Rough figures, taken from calculations and perturbed at random

According to approximate HSE06, the v_N–C_N pair in β-trisilicon tetranitride has a binding energy (positive if they attract) (C_N(+1) + v_N(+1) → C_N–v_N(+2)) of 0.38 eV.
According to approximate HSE06, N on O's site next to a vacancy of Y in cubic Y2O3 (space group Ia-3) has a transition level above valence band (+2/+1) of 2.24 eV.
According to approximate HSE06, the v_O–F_O pair in rutile (titanium(IV) oxide) (remark: sensitive to the host's soft mode) has a binding energy (positive if they attract) (F_O(0) + v_O(0) → F_O–v_O(0)) of -0.3 eV.
According to approximate HSE06, Y on Ge's site next to a vacancy of O in alpha-quartz GeO2 (space group P3121) (remark: a lower state of Y_Ge–v_O(+2) may be missing) has a transition level above valence band (+2/+1) of 0.82 eV.
According to approximate HSE06, B on Al's site next to B on Al's site in wurtzite AlN (space group P63mc) (remark: some electrons of B_Al–B_Al(-2) may be the host's own) has a binding energy (positive if they attract) (B_Al(0) + B_Al(0) + 2 e⁻ → B_Al–B_Al(-2)) of 1.22 eV.
According to approximate HSE06, the v_C–v_C pair in 3C-carborundum has a binding energy (positive if they attract) (v_C(0) + v_C(+1) → v_C–v_C(+1)) of 1.13 eV.
According to approximate HSE06, Zr on Si's site next to interstitial Li in alpha-quartz SiO2 (space group P3221) (remark: the host may rearrange around Zr_Si–Li_i(-1); the host may rearrange around Li_i(-1)) has a binding energy (positive if they attract) (Zr_Si(0) + Li_i(-1) → Zr_Si–Li_i(-1)) of 0.91 eV.
At the approximate HSE06 level, the Cu_i–Ga_Al pair in alpha-aluminum(III) oxide (space group R-3c) shows a binding energy (positive if they attract) (Ga_Al(0) + Cu_i(+3) → Ga_Al–Cu_i(+3)) of 0.22 eV.